crystal	symmetry	functional	incompressibility K [GPa]
Sc2Ga2SiGeC	I4/mmm	ML-r²SCAN	103